Estimates for ideal, clean interfaces

SrTiO3(110)/SrSnO3(001) junction by surrogate r2SCAN+rVV10 -> W_sep 3 J/m^2
LaGa2(10-11)/LaCu2(10-10) junction by surrogate r2SCAN+rVV10 -> W_sep 2.4 J/m^2
LaMg3(111)/BeO2H2(101) junction by surrogate r2SCAN+rVV10 (remark: this method failed a lab check: work of separation) -> W_sep 0.7 J/m^2
I-42d CuPN2(110) on R-3m Sb2Te3(0001) by surrogate r2SCAN+rVV10 -> W_sep 0.46 J/m^2
Pm-3m YAg(111) on P6322 BaAl2O4(0001) by surrogate r2SCAN+rVV10 (remark: this method failed a lab check: work of separation) -> W_sep 2.73 J/m^2
ε-GaSe(0001)/MgTi2O5(001) junction by surrogate r2SCAN+rVV10 -> W_sep 0.27 J/m^2
Pb(100)/PrHg(110) junction by surrogate r2SCAN+rVV10 -> W_sep 1.33 J/m^2
CuAu(110)/MoC(11-20) junction by surrogate r2SCAN+rVV10 -> W_sep 3.02 J/m^2
Cr(110) on B-ended TiB2(0001) (aluminium diboride structure) by surrogate r2SCAN+rVV10 (remark: this method has passed no lab check, and failed one on pairs that react) -> W_sep 5.52 J/m^2
Fddd TiGe2(111) on P63/mmc Ta2AlC(0001) by surrogate r2SCAN+rVV10 -> W_sep 3.91 J/m^2
RuO2(110)/FeAl3Si2(100) junction by surrogate r2SCAN+rVV10 -> W_sep 2.72 J/m^2
Ce(111) in contact with ZrSiO4(100) by surrogate r2SCAN+rVV10 (remark: this method failed a lab check: a work of adhesion's change between two substrates) -> W_sep 1.62 J/m^2
PdCoO2(0001)/Te(10-10) junction by surrogate r2SCAN+rVV10 (remark: this method failed a lab check: work of separation) -> W_sep 2.95 J/m^2
Ti3Ge(101)/Ti2AlN(0001) junction by surrogate r2SCAN+rVV10 -> W_sep 4.05 J/m^2
P42/mnm IrO2(110) on P21/m Ta2Se3(10-1) by surrogate r2SCAN+rVV10 -> W_sep 1 J/m^2
TaN(11-20) (P-62m)/CaHBr(001) junction by surrogate r2SCAN+rVV10 (remark: this method failed a lab check: work of separation) -> W_sep 0.26 J/m^2
Se(10-10)/TiS2(0001) junction by surrogate r2SCAN+rVV10 -> W_sep 0.28 J/m^2
P-62m Pt2Ge(10-10) on Cmcm Nb2B3(010) by surrogate r2SCAN+rVV10 -> W_sep 4.41 J/m^2
Rb2O(111)/Pb2ZrTiO6(110) [perovskite (100)] junction by surrogate r2SCAN+rVV10 -> W_sep 1.27 J/m^2
ErMg(110)/CaGeN2(110) junction by surrogate r2SCAN+rVV10 (remark: this method failed a lab check: work of separation) -> W_sep 2.39 J/m^2
P63/mmc Nb2AlC(10-10) on Pmn21 WTe2(001) by surrogate r2SCAN+rVV10 -> W_sep 0.93 J/m^2
Ni2In3(01-11)/AuI(001) junction by surrogate r2SCAN+rVV10 (remark: this method failed a lab check: work of separation) -> W_sep 0.4 J/m^2
R-3m Sr2NBr(0001) on Fm-3m LiF(100) by surrogate r2SCAN+rVV10 -> W_sep 0.14 J/m^2
Fm-3m PtSn2(111) on Fm-3m HfC(100) by surrogate r2SCAN+rVV10 -> W_sep 1.08 J/m^2
CoSi2(110)/TaN(10-11) (P-6m2) junction by surrogate r2SCAN+rVV10 -> W_sep 4.17 J/m^2
HfTe3(001)/cubic ZnS(100) junction by surrogate r2SCAN+rVV10 (remark: this method failed a lab check: work of separation) -> W_sep 0.37 J/m^2
WS2(0001)/ZrSiO4(110) junction by surrogate r2SCAN+rVV10 -> W_sep 0.26 J/m^2
Pd(110)/V3Sb(110) junction by surrogate r2SCAN+rVV10 -> W_sep 5.88 J/m^2
Be(0001) in contact with La2SiO5(−101) by surrogate r2SCAN+rVV10 (remark: this method failed a lab check: a work of adhesion's change between two substrates) -> W_sep 0.99 J/m^2
Ar(110)/InNbO4(110) junction by surrogate r2SCAN+rVV10 -> W_sep 0.21 J/m^2
Al(001) in contact with quartz-type SiO2(0001) by surrogate r2SCAN+rVV10 (remark: this method failed a lab check: a work of adhesion's change between two substrates) -> W_sep 0.19 J/m^2
Pm-3m ZrRu(100) on P6222 NbSi2(10-10) by surrogate r2SCAN+rVV10 -> W_sep 5 J/m^2